Rough figures, taken from calculations and perturbed at random

The nearest-neighbour pair of Sc substituting for Si and a single Ga atom replacing Si in 4H-SiC was studied in approximate HSE06, where its position of the -1/-2 level above the VBM equals 1.21 eV. Within approximate HSE06, one O atom in place of a host N atom in the first coordination shell of a single H interstitial in sinoite (Si2N2O) (remark: the host may rearrange around O_N–H_i(-2)) is found to have a ε(0/-2) referenced to the valence band edge of 5.65 eV. Within approximate HSE06, F in place of one O atom next to a Fe_Ga substitution in monoclinic Ga2O3 is found to have a thermodynamic charge transition level (+2/+1) from the valence band of 0.55 eV. Beryllium replacing an aluminum atom paired with a carbon atom occupying a nitrogen site in wurtzite AlN was studied in approximate HSE06, where its transition level for 0/-1 relative to the VBM equals 1.63 eV. Within approximate HSE06, a F atom occupying an O site in MgO (space group Fm-3m) (remark: at or just beyond a band edge in HSE06) is found to have a +1/-1 level relative to the VBM of 7.59 eV. Within approximate HSE06, a complex of Si at an Al site and a Zr atom occupying an Al site in α-Al2O3 (space group R-3c) (remark: some electrons of Si_Al–Zr_Al(-3) may be the host's own; some electrons of Si_Al–Zr_Al(-4) may be the host's own) is found to have a ε(-3/-4) − E_V of 7.94 eV. Within approximate HSE06, a complex of a single N atom replacing O and the C-on-O substitution at nearest-neighbour separation in monoclinic HfO2 (remark: a level of C_O–N_O may be missing) is found to have a thermodynamic +3/+2 level above the valence band of 3.34 eV. Within approximate HSE06, F on the O sublattice adjacent to Hf substituting for Si in α-quartz SiO2 is found to have a transition level above valence band (+1/-1) of 5.28 eV. Within approximate HSE06, C on N's site next to Hf on Si's site in β-Si3N4 is found to have an energy of the +1/0 transition above the valence band top of 1.23 eV. B on the Si site next to substitutional B on the Si sublattice in diamond cubic Si (space group Fd-3m) was studied in approximate HSE06, where its transition level above valence band (0/-2) equals 0.15 eV. A nearest-neighbor pair of interstitial fluorine and indium replacing a germanium atom in germanium was studied in approximate HSE06, where its ε(0/-2) above the valence band maximum equals 0.27 eV. Within approximate HSE06, a nearest-neighbor pair of niobium replacing a zirconium atom and calcium at a zirconium site in baddeleyite (ZrO2) is found to have a transition level for -1/-2 relative to the VBM of 3.89 eV. Within approximate HSE06, the C_B-C_B pair in c-BN is found to have a +1/0 level, VBM-referenced of 4.33 eV. A complex of the N_O substitutional defect and the Zn-on-Sn substitution at nearest-neighbour separation in rutile SnO2 was studied in approximate HSE06, where its position of the 0/-2 level above the VBM equals 1.9 eV. Within approximate HSE06, Mg on Sc's site next to interstitial H in cubic Sc2O3 (space group Ia-3) is found to have a thermodynamic charge transition level (0/-2) from the valence band of 4.25 eV. An interstitial H atom directly beside one La atom in place of a host Ca atom in CaF2 (space group Fm-3m) was studied in approximate HSE06 (remark: the host may rearrange around La_Ca–H_i(-1)), where its thermodynamic 0/-1 level above the valence band equals 9.04 eV. Al in place of one In atom in c-In2O3 was studied in approximate HSE06, where its transition level above valence band (+1/0) equals 0.75 eV. A nearest-neighbor pair of fluorine substituting for nitrogen and arsenic substituting for nitrogen in wurtzite GaN was studied in approximate HSE06, where its transition level above valence band (+2/0) equals 2.42 eV.